Surrogate-model predictions

estimated r²SCAN+rVV10 predicts that Ni3Sn4(001) deposited on AgI(100) (remark: this method failed a lab check: work of separation) has a work of separation of 0.66 J/m².

estimated r²SCAN+rVV10 gives Pm-3m TmMg(110) on Fd-3m C(110) (remark: this method failed a lab check: work of separation) a work of separation of 4.07 J/m².

estimated r²SCAN+rVV10 predicts that hexagonal YSi2(10-10) deposited on ThN(100) has a work of separation of 1.94 J/m².

estimated r²SCAN+rVV10 predicts that V2C(010) deposited on HfS3(001) (remark: this method failed a lab check: work of separation) has a work of separation of 2.01 J/m².

estimated r²SCAN+rVV10 predicts that Fm-3m ScB12(110) on Pm-3m Ti3AlC(100) has a work of separation of 4.69 J/m².

estimated r²SCAN+rVV10 gives Zn(0001) deposited on LaRu2(110) a work of separation of 2.68 J/m².

estimated r²SCAN+rVV10 gives ScAl3(100) deposited on IrSi(101) a work of separation of 3.11 J/m².

estimated r²SCAN+rVV10 predicts that F-43m ZrCoBi(110) on I41/amd ScVO4(100) has a work of separation of 1.53 J/m².

estimated r²SCAN+rVV10 predicts that PbF2(110) deposited on SrSnO3(001) has a work of separation of 0.97 J/m².

estimated r²SCAN+rVV10 predicts that BaAg5(0001) deposited on ScAl3N4(010) [wurtzite (11-20)] (remark: this method failed a lab check: work of separation) has a work of separation of 1.16 J/m².

estimated r²SCAN+rVV10 predicts that Fm-3m TaN(100) on P63/mmc Ta4AlC3(0001) has a work of separation of 3.8 J/m².

estimated r²SCAN+rVV10 gives SrMoO4(112) with a Hf(0001) overlayer (remark: this method failed a lab check: a work of adhesion's change between two substrates) a work of separation of 2.45 J/m².

estimated r²SCAN+rVV10 gives Co2AlSi2(11-20) deposited on CoPt(001) a work of separation of 4.21 J/m².

estimated r²SCAN+rVV10 gives CaTiO3(001) with a Ce(001) overlayer (remark: this method failed a lab check: a work of adhesion's change between two substrates) a work of separation of 2.03 J/m².

estimated r²SCAN+rVV10 predicts that Ir4Si5(001) deposited on PbF4(001) (remark: this method failed a lab check: work of separation) has a work of separation of 3.79 J/m².

estimated r²SCAN+rVV10 gives P63/mmc V2GaC(0001) on R-3m RbLaO2(10-14) (remark: this method failed a lab check: work of separation) a work of separation of 0.8 J/m².